Surrogate-model predictions for possibly hypothetical materials (not calculations)

Compound; Space group; Theory; Result
HfNi15V4; P4/mmm; ML-DFT-r2SCAN; free-carrier plasma frequency 2.39 eV
Au5WFe4; P4/mmm; ML-DFT-r2SCAN; free-carrier plasma frequency 4.97 eV
LaSc2Pd3; P4/mmm, No. 123; ML-DFT-r2SCAN; free-carrier plasma frequency 5.00 eV
Ti5P2Bi4; R-3m, No. 166; ML-r2SCAN+rVV10; free-carrier plasma frequency 2.63 eV
YZr2Ga; Cmcm, No. 63; ML-DFT-r2SCAN; free-carrier plasma frequency 2.62 eV
ScIn2Cu5Au14; Cmmm, No. 65; ML-DFT-r2SCAN; free-carrier plasma frequency 5.40 eV
YSi2Sn2Pd3Au6; Immm, No. 71; ML-DFT-r2SCAN; free-carrier plasma frequency 4.14 eV
NiSiVO; P4/nmm, No. 129; ML-DFT-r2SCAN; free-carrier plasma frequency 2.86 eV
W2Ta6Cr; P-3m1, No. 164; ML-DFT-r2SCAN; free-carrier plasma frequency 5.30 eV
Zn13Ir5Rh15; I4/mmm, No. 139; ML-DFT-r2SCAN; free-carrier plasma frequency 4.47 eV
UGe; I4_1/amd, No. 141; ML-DFT-r2SCAN; free-carrier plasma frequency 2.10 eV
Sr4MnIrO8; R-3m; ML-r2SCAN+U; free-carrier plasma frequency 1.03 eV
NaV2Br6; C2/m; ML-r2SCAN+U+rVV10; free-carrier plasma frequency 0.45 eV
Ca2Y2NiAgPt3; Cmmm; ML-DFT-r2SCAN; free-carrier plasma frequency 3.44 eV
Zr3Zn6Ga10Fe2Ni5; I-4m2; ML-DFT-r2SCAN; free-carrier plasma frequency 2.31 eV
Zr6PdBi2; P-62m, No. 189; ML-DFT-r2SCAN; free-carrier plasma frequency 3.09 eV
Pr2Pt4Ga3Bi; P-4m2, No. 115; ML-DFT-r2SCAN; free-carrier plasma frequency 4.07 eV
Au2AsTe; R-3m, No. 166; ML-DFT-r2SCAN; free-carrier plasma frequency 8.34 eV
ThHg2Ge2; I4/mmm; ML-DFT-r2SCAN; free-carrier plasma frequency 4.38 eV
Ta12Co2Pd5Rh5; Pbcm, No. 57; ML-DFT-r2SCAN; free-carrier plasma frequency 2.61 eV
MgCu2Ge; P6_3/mmc, No. 194; ML-DFT-r2SCAN; unscreened plasma frequency ω_p from the r²SCAN functional 5.67 eV
Mg2Sc3Cu3Pd3Au17; P4/nmm, No. 129; ML-DFT-r2SCAN; free-carrier plasma frequency 4.62 eV
Lu3Hf3TiSb8Pd9; P4mm, No. 99; ML-DFT-r2SCAN; free-carrier plasma frequency 2.71 eV
TbFeAl4; P6_3/mmc, No. 194; ML-DFT-r2SCAN; free-carrier plasma frequency 2.31 eV